Surrogate-model predictions for real and hypothetical materials

CaYCuS3 (Pnma) by ML-r2SCAN → bulk modulus 65 GPa